Estimated by a model fitted to DFT

Crystal & Method & Remark & Work of separation [J m⁻²] \\
\hline
NaYS2(0001) with a NbB(010) overlayer & ML-estimated r2SCAN+rVV10 & this method failed a lab check: work of separation & 0.82 \\
TiRe(111) with a RuO2(110) overlayer & ML-estimated r2SCAN+rVV10 & - & 4.81 \\
TaRu(110) with a PdTe2(0001) overlayer & ML-estimated r2SCAN+rVV10 & - & 2.48 \\
NaI(100) with a CuAu(001) overlayer & ML-estimated r2SCAN+rVV10 & this method failed a lab check: work of separation & 0.66 \\
HfSe3(10-1) with a Ge4As2Te7(0001) overlayer & ML-estimated r2SCAN+rVV10 & - & 0.28 \\
LaMg2(111) with an Ir(111) overlayer & ML-estimated r2SCAN+rVV10 & - & 4.01 \\
AuSn4(110) with an Os(0001) overlayer & ML-estimated r2SCAN+rVV10 & - & 2.53 \\
MoN(10-10) with a BaNb4O6(100) overlayer & ML-estimated r2SCAN+rVV10 & - & 3.55 \\
Ag(111) with a ThSe(100) overlayer & ML-estimated r2SCAN+rVV10 & - & 1.36 \\
HfSi(001) with a TaSe3(10-1) overlayer & ML-estimated r2SCAN+rVV10 & - & 0.96 \\
CoAl(110) on SnO2(101) (rutile structure) & ML-estimated r2SCAN+rVV10 & this method failed a lab check: a work of adhesion's change between two substrates & 2.71 \\
Y6WO12(11-20) with a Ti3AlN(100) overlayer & ML-estimated r2SCAN+rVV10 & this method failed a lab check: work of separation & 1.6 \\
NbAs2(001) with a Pt(111) overlayer & ML-estimated r2SCAN+rVV10 & - & 4.03 \\
Ta(110)/B-terminated CuAl2-structured Ta2B(001) interface & ML-estimated r2SCAN+rVV10 & this method has passed no lab check, and failed one on pairs that react & 5.44 \\
P-3m1 Ag2F(01-11) on I-42d CuInSe2(101) & ML-estimated r2SCAN+rVV10 & this method failed a lab check: work of separation & 1.12 \\
Li(110)/TaN(10−11) (ε-TaN type) interface & ML-estimated r2SCAN+rVV10 & this method has passed no lab check, and failed one on pairs that react & 2.32 \\
LiPd(10-11) with a TaGe2(10-11) overlayer & ML-estimated r2SCAN+rVV10 & - & 2.75 \\
YSi(001) with a NbC(100) overlayer & ML-estimated r2SCAN+rVV10 & - & 1.48 \\
CsS(010) with a TbHg(111) overlayer & ML-estimated r2SCAN+rVV10 & this method failed a lab check: work of separation & 1.85 \\
Mg2Si(110) with a FeNi(001) overlayer & ML-estimated r2SCAN+rVV10 & this method failed a lab check: work of separation & 2.75 \\
Sm2O2S(0001) with a FeSn(10-10) overlayer & ML-estimated r2SCAN+rVV10 & this method failed a lab check: work of separation & 1.23 \\
YbIn(100) with a Ni3Sn4(001) overlayer & ML-estimated r2SCAN+rVV10 & - & 2.18 \\
P63/mmc Tl(10-10) on R-3c LaCuO3(01-12) & ML-estimated r2SCAN+rVV10 & - & 2.35 \\
SrNbO3(010) with a TiAlN2(110) [rock salt (100)] overlayer & ML-estimated r2SCAN+rVV10 & - & 3.24 \\